Machine-learning estimates, not calculations

When the nearest-neighbour configuration of Cu substituting for Hf and substitutional C on the Hf site in m-HfO2 is calculated with estimated HSE06, the complex binding energy, C_Hf(0) + Cu_Hf(-2) → C_Hf–Cu_Hf(-2) is 1.1 eV.
When zirconium at an aluminum site beside lithium in place of one aluminum atom in sapphire (Al2O3) is calculated with ML-estimated HSE06 (remark: shallow levels aren't counted), the transition level above valence band (-1/-2) is 7.14 eV.
We ran ML-HSE06 on a nearest-neighbor pair of a hydrogen atom at an interstitial site and gallium replacing a carbon atom in 4H-SiC and found that its Fermi-level-dependent binding energy at the conduction band's bottom is -0.38 eV.